Rough figures, taken from calculations and perturbed at random

- monoclinic HfO2 [P21/c], Ba on Hf's site next to Ba on Hf's site: approximate DFT-HSE06 (remark: a lower state of Ba_Hf–Ba_Hf(+1) may be missing; the host may rearrange around Ba_Hf(+1); a lower state of Ba_Hf(+1) may be missing) E_bind (positive means attraction) for Fermi level at the host's own trapped hole's level 1.08 eV
- tungsten(IV) selenide (WSe2) [P63/mmc, No. 194], interstitial Li (Li_i) diffusion, bulk 2H, singly positive: approximate DFT-HSE06 E_mig within the (0 0 1) plane 0.51 eV
- diamond cubic Si [Fd-3m], Zn on Si's site next to interstitial Cr: approximate DFT-HSE06 E_bind (positive means attraction) for Zn_Si[0] + Cr_i[+] → (Zn_Si-Cr_i)[+] 1.45 eV
- wurtzite GaN [P63mc], Cd on Ga's site next to Mg on Ga's site: approximate DFT-HSE06 ε(0/−) − E_v 0.57 eV